# Estimates from a network trained on simulations (not simulated directly)

BaCu2F8 in I-4 / ML-r2SCAN / static dielectric constant: 6.6
wurtz-stannite Cu2HgSiS4(010)/cubic NaCl(100) stack, coincidence cell 2 / ML-r2SCAN+rVV10 with HSE06 band edges / VBM of the film relative to the substrate: 2.12 eV
film of NiSb on GaN(10-10) / ML-r2SCAN / γ_int: 1.71 J m-2
film of HfAl3 on c-BN(110) / ML-r2SCAN with HSE06 band edges (remark: this method failed a lab check) / barrier height ΦBn: 2.73 eV
Au(001)/Sr-terminated SrHfO3(010) interface / ML-r2SCAN+rVV10 (remark: this method failed a lab check) / interface separation energy: 0.88 J m-2
SrSnxTi1−xO3 (x = 0.75)–KxNa1−xTaO3 (x = 0.5) heterointerface, (001) orientation, at the in-plane lattice constant of SrSn0.75Ti0.25O3 / an ML model of a dielectric-dependent hybrid + SOC (remark: this method failed a lab check) / VBM of the first layer relative to the second layer: -0.30 eV
a-Zr0.43H0.57 (ρ = 1.873 g/cm³) / ML-r2SCAN+rVV10 (remark: a learned potential made the glass) / energy of formation from the elements: -0.65 eV per atom
BaAs3O7 in P-1 / ML-r2SCAN+U and HSE06 / optical dielectric constant: 3.32